Estimates from a network trained on simulations for possibly hypothetical materials (not calculations).

crystal & space group & case & method & remark & result \\
\hline
Be2Zn3Ge5N10 & P1 & N on Ge's site & ML-r2SCAN with HSE06 band edges & further charges may be stable & (0/+) defect level above the top of the valence band 1.7 eV \\
SrLaSi$_{4}$N$_{7}$ & P6$_{3}$mc & calculated at 300 K & ML-DFT-r2SCAN & - & monoisotopic lattice thermal conductivity 5 W/m·K \\
MgAg on F-terminated diamond(111) & - & - & ML-r2SCAN with HSE06 band edges & this method failed a lab check & Schottky barrier Φ$_{n}$ 0.4 eV \\
LaAlN$_{2}$ & P3$_{1}$21 & - & ML-DFT-r2SCAN & - & bulk modulus K 151 GPa \\
Cu$_{2}$CoO$_{4}$ & R3m & - & ML-DFT-r2SCAN & - & bulk modulus K 184 GPa \\
C$_{24}$H$_{26}$N$_{4}$O$_{14}$Zn & P$\bar{1}$ & vacant H site (Va$_{H}$) & ML-DFT-HSE06 & further charges may be stable & (0/+) defect level above the top of the valence band 1.1 eV \\
(11$\bar{2}$1) MoNiSb surface & P$\bar{6}$2m & - & ML-RPBE & - & carbon adsorption energy calculated with the RPBE functional 1.7 eV \\
a-SiO$_{2}$/OsTa interface & - & - & ML-DFT-r2SCAN & a learned potential made the glass & W$_{sep}$ (unrelaxed) 2.1 J m-2 \\
film of Nb(110) on B$_{2}$O$_{3}$(01$\bar{1}$1) & - & - & ML-r2SCAN+rVV10 & this method failed a lab check & interfacial cleavage energy 0.9 J m-2 \\
V(110) contact to monolayer HfSe$_{2}$ & - & - & ML-r2SCAN+rVV10 with HSE06 band edges & this method failed a lab check & Schottky barrier Φ$_{n}$ 0.3 eV \\
(12$\bar{3}$2) InAlO surface & R$\bar{3}$m & - & ML-DFT-r2SCAN & - & work function Φ 4.0 eV \\
film of Cr(110) on KBr(110) & - & - & ML-r2SCAN+rVV10 with HSE06 band edges & - & Schottky barrier Φ$_{n}$ 1.3 eV \\
SrBiO(PO$_{4}$) & P$\bar{1}$ & (010) surface plane & ML-DFT-r2SCAN & - & surface energy 0.5 J m-2 \\
MgCdIn$_{4}$S$_{8}$ & R3m & - & ML-DFT-r2SCAN & - & estimated E$_{g}$ 1.1 eV \\
CrNbIn2 & P4/mmm & - & ML-DFT-r2SCAN & - & G-modulus 55 GPa \\
Sc3AlN & Pm-3m & - & ML-DFT-r2SCAN & - & ρ(300 K) 21 μΩ-cm \\
Ca$_{3}$MgBe$_{2}$O$_{6}$ & P$\bar{3}$m1 & vacant O site (Va$_{O}$) & ML-DFT-HSE06 & further charges may be stable & (0/+) defect level above the top of the valence band 3.7 eV \\
Zn3Ga5Si2As11 & I-42m & (112) surface & ML-r2SCAN+rVV10 & - & surface energy 0.9 J m-2 \\
LiLa$_{2}$CuO$_{2}$S$_{2}$ & P$\bar{4}$m2 & - & ML-DFT-r2SCAN & without LO-TO splitting & ω$_{max}$(Γ) 514 cm⁻¹ \\
Ca3Ni2Sn2 & Pbcm & (100) surface & ML-DFT-r2SCAN & - & hydrogen adsorption energy calculated with the r²SCAN functional -0.8 eV \\
(001) Ca$_{6}$GeSe$_{4}$S$_{3}$ surface & P$\bar{1}$ & - & ML-r2SCAN+rVV10 & - & surface energy 0.5 J m-2 \\
film of Rh(111) on Nb-terminated Nb$_{2}$AlC(0001) & - & - & ML-r2SCAN+rVV10 & this method failed a lab check & interfacial cleavage energy 6.1 J m-2 \\
Ca$_{3}$Ga$_{2}$N$_{4}$ & C2/c & La incorporated on the Ca sublattice (La$_{Ca}$), at the defect's most favorable μ limit & ML-r2SCAN with HSE06 band edges & further charges may be stable & midgap formation energy 0.6 eV \\
Li$_{4}$YMgP$_{3}$ & R3m & - & ML-r2SCAN+rVV10 & - & formation energy per atom -1.0 eV atom⁻¹ \\